At 300 K, Tl2SnH2I4O has an ML-estimated band gap of 1.88 eV. At 300 K, Rb2Mo15S18.05Ba0.95 (No. 167) has an ML-estimated band gap of 0.68 eV. At 300 K, EuSi7N10 has an ML-estimated band gap of 3.22 eV. At 300 K, Fm-3m Cd0.97Mg0.03O has an ML-estimated band gap of 2.63 eV.